Surrogate-model predictions

surrogate r2SCAN+rVV10 predicts that Ba₂Nb₅O₉(001) [P4/mmm]/Mo(110) [Im-3m] has a work of separation of 2.06 J/m².

surrogate r2SCAN+rVV10 gives P63/mmc TiSe(10-10) on Pm-3m SrHg(111) a work of separation of 1.15 J/m².

surrogate r2SCAN+rVV10 gives Fe₃Al(100) [Fm-3m]/BeTe(110) [F-43m] (remark: this method failed a lab check: work of separation) a work of separation of 1.51 J/m².

surrogate r2SCAN+rVV10 predicts that YbHg(111) [Pm-3m]/Ti₂O₃(11-20) [R-3c] has a work of separation of 1.53 J/m².

surrogate r2SCAN+rVV10 gives AuSn(0001) [P6₃/mmc]/Ba₅Ta₄O₁₅(0001) [P-3m1] (remark: this method failed a lab check: work of separation) a work of separation of 0.63 J/m².

surrogate r2SCAN+rVV10 predicts that Hf(10-11) [P6₃/mmc]/Zr₂InN(0001) [P6₃/mmc] has a work of separation of 3.74 J/m².

surrogate r2SCAN+rVV10 predicts that WN(10-10) [P-6m2]/Ti₃AlC(111) [Pm-3m] has a work of separation of 4.11 J/m².

surrogate r2SCAN+rVV10 predicts that Ba₂ZrS₄(110) [I4/mmm]/GaN(10-10) [P6₃mc] has a work of separation of 0.89 J/m².

surrogate r2SCAN+rVV10 gives Pnma HfSi(001) on Pnma Pt2Ge3(100) a work of separation of 2.89 J/m².

surrogate r2SCAN+rVV10 gives Zr₂Se(010) [Pnnm]/NdGa₂(0001) [P6/mmm] a work of separation of 2.45 J/m².

surrogate r2SCAN+rVV10 gives NdCd(110) [Pm-3m]/RbF(100) [Fm-3m] (remark: this method failed a lab check: work of separation) a work of separation of 0.46 J/m².

surrogate r2SCAN+rVV10 predicts that Nb₅Se₄(110) [I4/m]/Ta₃B₂(111) [P4/mbm] has a work of separation of 2.66 J/m².

surrogate r2SCAN+rVV10 predicts that K₂PdCl₆(110) [Fm-3m]/CsCl(110) [Pm-3m] has a work of separation of 0.22 J/m².

surrogate r2SCAN+rVV10 predicts that R-3 Y6WO12(01-12) on P4/mmm K2PtCl4(111) has a work of separation of 0.6 J/m².

surrogate r2SCAN+rVV10 gives Fd-3m LuRh2(111) on I4/mmm Ca4P2O(001) (remark: this method failed a lab check: work of separation) a work of separation of 2.18 J/m².

surrogate r2SCAN+rVV10 predicts that RuO₂(101) [P4₂/mnm]/LaZn(110) [Pm-3m] has a work of separation of 3.23 J/m².

surrogate r2SCAN+rVV10 gives Fm-3m NbN(100) on Fd-3m LiZn(110) a work of separation of 1.53 J/m².

surrogate r2SCAN+rVV10 gives BaAg₅(11-21) [P6/mmm]/HfZrO₄(001) [P-1] [baddeleyite (001)] (remark: this method failed a lab check: work of separation) a work of separation of 0.96 J/m².

surrogate r2SCAN+rVV10 predicts that Cmcm ZrGe2(021) on P63/mcm Zr5Al3C(10-10) has a work of separation of 2.71 J/m².

surrogate r2SCAN+rVV10 gives Au(100) [Fm-3m]/MgF₂(100) [P4₂/mnm] (remark: this method failed a lab check: work of separation) a work of separation of 0.33 J/m².

surrogate r2SCAN+rVV10 predicts that CoGa(111) [Pm-3m]/PdTe₂(0001) [P-3m1] has a work of separation of 2.68 J/m².

surrogate r2SCAN+rVV10 gives P-3m1 SiTe2(0001) on P21/c LaVO4(010) (remark: this method failed a lab check: work of separation) a work of separation of 0.24 J/m².

surrogate r2SCAN+rVV10 gives Sc₅Ge₃(10-10) [P6₃/mcm]/OsP₂(001) [Pnnm] (remark: this method failed a lab check: work of separation) a work of separation of 3.61 J/m².

surrogate r2SCAN+rVV10 gives CdAs₂O₆(10-11) [P-31m]/BaZnOS(110) [Cmcm] a work of separation of 1.02 J/m².

surrogate r2SCAN+rVV10 gives the Ir(001)–Y-terminated YB₂(11−21) interface (remark: this method has passed no lab check, and failed one on pairs that react) a work of separation of 4.04 J/m².

surrogate r2SCAN+rVV10 gives Rh₂P(100) [Fm-3m]/Bi₄Te₃(10-11) [R-3m] (remark: this method failed a lab check: work of separation) a work of separation of 2.85 J/m².

surrogate r2SCAN+rVV10 gives NbN(10-10) [P-6m2]/HfO₂(100) [P4₂/nmc] (remark: this method failed a lab check: work of separation) a work of separation of 1.36 J/m².

surrogate r2SCAN+rVV10 predicts that VRh₃(110) [Pm-3m]/MgO₂H₂(0001) [P-3m1] (remark: this method failed a lab check: work of separation) has a work of separation of 0.72 J/m².

surrogate r2SCAN+rVV10 gives MgTe₂(110) [Pa-3]/HfO₂(100) [P4₂/nmc] a work of separation of 0.92 J/m².

surrogate r2SCAN+rVV10 predicts that Fm-3m BaTe(100) on Pnnm PtO2(110) has a work of separation of 1.56 J/m².

surrogate r2SCAN+rVV10 predicts that CuAu(110) [P4/mmm]/SrTiN₂(001) [P4/nmm] (remark: this method failed a lab check: work of separation) has a work of separation of 1.11 J/m².

surrogate r2SCAN+rVV10 gives the CuZn(110)–Li₂CO₃(001) interface (remark: this method failed a lab check: a work of adhesion's change between two substrates) a work of separation of 0.39 J/m².